Predictions of a model fitted to DFT for real and hypothetical materials.

We ran an ML model of the study of a defect (r2SCAN, against HSE06's band edges) on silver at the cadmium position in Cd2SnSiP4 (space group I-4, No. 82) (remark: further charges may be stable) and found that its defect formation energy for a midgap Fermi level, minimized over the allowed atomic chemical potentials is 0.44 eV.